About these data: all values are estimated by a machine-learned model of the named method and are neither calculated nor measured. Some random noise has been added.

We report the ML-estimated r2SCAN relaxed separation energy per unit area for the interface between Ta(110) and B-type pentoxide-structured Nb$_2$O$_5$(111) containing aluminum at 1/3 monolayer coverage (remark: not checked against measurements) as 1.91 J/m^2.
At the ML-estimated r2SCAN level, the interface segregation energy for the TiRh$_3$ (relaxed from COD 1537861)/SiGe(110) interface with interstitial chromium (remark: an idealized interface) is -1.5 eV.
With ML-estimated r2SCAN, the bulk-to-interface transfer energy (dopant energy at the best interface site minus that in the semiconductor) for the vanadium interstitial at the interface between RhSi and SiGe(100) (remark: an idealized interface) is -1.4 eV.
We report the ML-estimated HSE06 binding energy E_b for neutral defects (isolated defects minus complex) for a V_Ga-Mo_Ga pair in zincblende GaP (F-43m) as 1.07 eV.
Q: What is the ML-estimated r2SCAN segregation energy per atom (most stable interface position minus a position inside the semiconductor) for substitutional tin on the Si site placed at the Zr$_5$Ge$_3$-on-Si(111) interface (remark: an idealized interface)? A: about -0.53 eV.
Note that the ML-estimated HSE06 complex binding energy (neutral defects, isolated defects minus complex) for the complex formed by substitutional Sb on the Ge site and substitutional Sb on the Si site in zinc-blende SiGe (ordered arrangement of the alloy atoms) is 0.0 eV.
With ML-estimated HSE06, the binding energy (positive if they attract) (between neutral defects) for the Au(In)–Bi(O) pair in cubic In₂O₃ is 2.6 eV.
Next is interstitial Cr next to interstitial Cr in theta-Al2O3 (C2/m), where ML-estimated HSE06 puts the Eb for neutral pair from neutral constituents (positive if bound) at 2.81 eV.
In the ML-estimated HSE06 description of the (Sc_i–Y_Ge) defect complex in zinc-blende Si0.5Ge0.5 (ordered mixed crystal), the pairing energy for neutral defects (> 0 is attractive) is about 2.3 eV.
